These calculated values have been blurred a little, so none is exact.

If approximate r2SCAN is used for N on O's site next to a vacancy of In in bixbyite In2O3 (Ia-3), the resulting E_bind (energy cost of separating the pair) for (N_{O}-V_{In})^{••} formed from N_{O}^{••} + V_{In}^{×} is about 5.55 eV.
For Cl on O's site next to Sc on Zr's site in monoclinic ZrO2 (P21/c), the E_bind (energy cost of separating the pair) for (Cl_{O}-Sc_{Zr})^{×} formed from Cl_{O}^{•} + Sc_{Zr}′ at the approximate PBE0 level of theory is 0.49 eV.
Based on approximate HSE06, the E_bind (energy cost of separating the pair) for Fermi level at the host's own trapped electron's level for the Al_{Si}–V_{O} center in zircon (ZrSiO4) is estimated at about -1.19 eV.
In approximate HSE06, the E_bind (energy cost of separating the pair) for E_F = E_v + E_g/2 associated with the Fe_{Ga}–Sn_{Ga} center in beta-Ga2O3 (C2/m) is 0.01 eV.
Applied to the V_{O}–V_{O} center in theta-Al2O3, approximate HSE06 gives the E_bind (energy cost of separating the pair) for (V_{O}-V_{O})′ formed from V_{O}′ + V_{O}^{×} as about 0.23 eV.
Approximate r2SCAN predicts the E_bind (energy cost of separating the pair) for (Y_{La}-V_{O})^{•} formed from Y_{La}^{×} + V_{O}^{•} for the Y_{La}–V_{O} center in hexagonal La2O3 (P-3m1) to be about 0.52 eV.
According to approximate HSE06, the E_bind (energy cost of separating the pair) for (V_{O}-V_{Sn})′ formed from V_{O}^{••} + V_{Sn}′′′ for the V_{O}–V_{Sn} center in rutile SnO2 (remark: v_O–v_Sn can rearrange into a lower defect; v_Sn can rearrange into a lower defect) equals 4.2 eV.
For the E_bind (energy cost of separating the pair) for (In_{Ga}-Sn_{Ga})^{•} formed from In_{Ga}^{×} + Sn_{Ga}^{•} of the In_{Ga}–Sn_{Ga} center in zinc-blende GaAs, approximate r2SCAN yields about 0.27 eV.
In the approximate HSE06 description of the Si_{Al}–V_{O} center in rhombohedral LaAlO3 (R-3c), the E_bind (energy cost of separating the pair) for E_F = E_v + E_g/2 is about 0.1 eV.
